Estimates, from a fitted model

# ML-estimated E_g [eV]; ML-estimated linear thermal expansion coefficient [10⁻⁶ K⁻¹]
NaC3N4H6Cl [Pnma, #62] | 5.42 30.0
Fe2V2O7 | 0.94 7.7
TbSbPt | 0.24 9.8
Mo0.95Cr0.05Se2 | 1.38 9.0
Zr0.9Ti0.1S2O8 | 4.31 9.1
Bi2Ba3SeO9 | 2.58 15.8
TmRbSe2 | 3.19 16.2
KH3S2O6 | 6.60 35.3
Ni2RbCl5 | 3.24 27.3
Cu1.03Na1.03Zn1.02Ge0.57Si0.41Se4 | 1.90 13.0
Ba0.96Cs0.04P | 1.12 14.5
BaLa2Ti2.94Zr0.06O10 | 3.38 11.1
FeSr2Si2S6O [P-42_1m, #113] | 2.47 10.7
KY0.98Sc0.02Te2O6 | 3.74 17.9
Li1.56Mg1.8Si6.2O16 | 8.08 6.8
Lu7KS11 | 2.36 9.4